crystal, symmetry, method, intraband plasma frequency [eV]
Na2HgPb, "F-43m, No. 216", ML-r²SCAN, 2.6